- hexagonal Ga2Ag3Ba (space group P6/mmm, No. 191): ML-DFT (r2SCAN) ħω_p 5.05 eV
- tetragonal Zn4AuPt3Ca2 (space group P-4m2, No. 115): ML-DFT (r2SCAN) ħω_p 4.66 eV
- Ti9Zn4CuSi2Au2 (space group Pm): ML-DFT (r2SCAN) ħω_p 2.22 eV
- Hf2Nb3P2 (space group C2/m): ML-DFT (r2SCAN) ħω_p 3.38 eV
- tetragonal CuZnSrGe2 (space group I4, No. 79): ML-DFT (r2SCAN) ħω_p 4.80 eV
- tetragonal ordered Hf0.6Zr0.4Au (space group P4/nmm, No. 129): ML-r2SCAN, from the Fermi surface mean plasma frequency 3.54 eV
- orthorhombic Pt6Fe5Ta (space group Cmmm, No. 65): ML-DFT (r2SCAN) ħω_p 4.68 eV
- orthorhombic Ir18Zn2Sc4Y21 (space group Immm, No. 71): ML-DFT (r2SCAN) ħω_p 2.98 eV